Surrogate-model predictions

- polar orthorhombic HfO2, N_O-Sc_Hf complex: ML-estimated HSE06 (remark: shallow levels aren't counted) transition level for 0/-1 relative to the VBM 2.19 eV
- 4H-SiC, nearest-neighbour pair of Mn at an interstitial site and an extra Cu atom between lattice sites: ML-HSE06 (remark: shallow levels aren't counted) location of ε(0/-1) above the valence band edge 2.9 eV